Surrogate-model predictions

surrogate r2SCAN+rVV10 run on rhombohedral RbErS2 (0001)/hexagonal MoTe2 (0001) finished: work of interfacial separation = 0.2 J/m^2
surrogate r2SCAN+rVV10 run on tetragonal CrO2 (101)/cubic YIr2 (110) finished: work of interfacial separation = 3.2 J/m^2
surrogate r2SCAN+rVV10 run on Cmc21 WP2(010) on P4/mmm CuAu(101) finished: work of interfacial separation = 1.7 J/m^2
surrogate r2SCAN+rVV10 run on polar orthorhombic hafnia-structured HfO2 (210)–La (001) interface (remark: this method failed a lab check: a work of adhesion's change between two substrates) finished: work of separation (WoS) = 1.7 J/m^2
surrogate r2SCAN+rVV10 run on Fm-3m Ag(110) on Pm-3m PrMg(110) finished: work of interfacial separation = 2 J/m^2
surrogate r2SCAN+rVV10 run on cubic Ag (111)/tetragonal ZnP2 (001) (remark: this method failed a lab check: work of separation) finished: work of interfacial separation = 1.1 J/m^2
surrogate r2SCAN+rVV10 run on cubic Cu (100)/orthorhombic RuB2 (001) finished: work of interfacial separation = 3.2 J/m^2
surrogate r2SCAN+rVV10 run on tetragonal Cu2ZnGeTe4 (001)/cubic NaBr (100) finished: work of interfacial separation = 0.3 J/m^2